crystal, space group, system, method, result
Re-doped W at 700 K, -, -, ML-r2SCAN, free energy of segregation to grain boundaries -0.55 eV
MgTa6O16, Pmm2, "(110) surface, from the bulk band edges", ML-HSE06, ionization potential 8.26 eV